Machine-learning estimates, not calculations

{"formula": "rhombohedral Ba3As2O8 (0001) on a marcasite-type OsSb2 (010) substrate", "xc": "ML-estimated r2SCAN+rVV10", "interface separation energy [J m-2]": 0.3}
{"formula": "cubic HfRu (110) on an orthorhombic CaSnO3 (001) substrate", "xc": "ML-estimated r2SCAN+rVV10", "remark": "this method failed a lab check: work of separation", "interface separation energy [J m-2]": 3.5}